According to ML-r2SCAN meta-GGA, Ta₃ZrC₂ [#166] has a predicted bandgap energy of 0.00 eV. According to ML-r2SCAN+rVV10, Cu(111) on ZrO2(110) (polar orthorhombic hafnia structure) (remark: this method failed a lab check) has a reversible work per unit area to separate the interface into two free surfaces of 1.30 J/m2. According to ML-r2SCAN+rVV10 with HSE06 band edges, the hexagonal InN (101̄0)/rhombohedral RbTmS₂ (0001) heterojunction, lattice match 2 (remark: 4f levels left out) has a valence-band edge of InN above that of RbTmS₂ of -1.04 eV. At the ML-r2SCAN+rVV10 level, I-42d AgGaTe2(110) on P21/c La2SiO5(010) (remark: this method failed a lab check) shows a work per unit area to separate the interface into two free surfaces of 0.64 J/m2. At the ML-r2SCAN+rVV10 level, NaCaBiBr₆ [#61] shows an enthalpy of formation of -1.52 eV/atom. At the ML-r2SCAN meta-GGA level, NbFeRuAl [#216] (temperature: 300) shows a mean κ_lat at room temperature with no phonon–isotope scattering (r2SCAN phonon BTE) of 40 W/(m·K). According to ML-r2SCAN, from the Fermi surface, Hg3Cd3Fe [I4mm] has a ⟨ħω_p⟩ of 5.65 eV. According to ML-r2SCAN meta-GGA, La₂HfIr₄Si₃ [#115] has a Drude plasma energy ħΩ_p of 2.98 eV. According to ML-r2SCAN meta-GGA, a TlAgHfSe₄(103) slab [#91] has a γ_surf of 0.38 J/m2. According to ML-r2SCAN+rVV10, Sn (100) deposited on andalusite-structured Al₂SiO₅ (101) (remark: this method failed a lab check) has a reversible work per unit area to separate the interface into two free surfaces of 0.43 J/m2. According to ML-r2SCAN meta-GGA, tungsten germanium indium oxide glass (Ge/(W+Ge+In) = 0.15, In/(W+Ge+In) = 0.05) (remark: a learned potential made the glass) has a static dielectric constant of 10.2. At the ML-r2SCAN+rVV10 level, NbSe₂IBr [#12] shows an enthalpy of formation of -0.78 eV/atom. According to ML-r2SCAN meta-GGA, DyRhSn [#189] has a shear modulus G of 42.2 GPa. According to ML-r2SCAN meta-GGA, C5H5N3O4 [P21/c] (remark: without LO-TO splitting) has a highest phonon wavenumber at q = 0 (without LO–TO splitting) of 3261 cm-1. According to ML-r2SCAN meta-GGA, LiZnAlS₃ [#9] (remark: without LO-TO splitting) has a highest phonon wavenumber at q = 0 (without LO–TO splitting) of 471 cm-1. According to ML-r2SCAN meta-GGA, BaPd4Ca6 [I-42m] has an enthalpy of formation of -0.52 eV/atom. At the ML-r2SCAN meta-GGA level, Pb(OH)Cl [Pnma] shows a total (electronic + ionic) dielectric constant of 25.0. At the ML-r2SCAN with HSE06 band edges level, O vacancy in Sr3Zn5O8 [P1] (in the growth that favours it most) (remark: further charges may be stable) shows an energy of defect formation with the Fermi level at the gap centre of 0.34 eV. According to ML-r2SCAN+rVV10 with HSE06 band edges, the Td-WTe₂ (001)/orthorhombic BaPdS₂ (110) contact (remark: this method failed a lab check) has a φ_Bn of 0.64 eV. According to an ML model of a dielectric-dependent hybrid + SOC, BiAlO₃/Sr₀.₅Ba₀.₅TiO₃ grown on YAlO₃(001) (remark: this method failed a lab check) has a valence-band edge of BiAlO₃ above that of Ba₀.₅Sr₀.₅TiO₃ of 0.53 eV. According to ML-r2SCAN meta-GGA, LiSrCu [#12] has a Drude plasma energy ħΩ_p of 3.79 eV. According to ML-r2SCAN with HSE06 band edges, a ZrIr₃/Ge (110) Schottky contact (remark: this method failed a lab check) has a φ_Bn of 0.52 eV. According to ML-HSE06 hybrid DFT, amorphous Sb54La46 oxynitride with 14% N (remark: a learned potential made the glass) has a predicted energy gap including band tails of 3.46 eV. At the ML-r2SCAN, quasi-harmonic to first order level, C₁₈H₁₄O₂S₂ [#2] shows a direction-averaged linear expansion coefficient α_L(300 K) computed with the r2SCAN functional of 21.5 ×10⁻⁶ K⁻¹.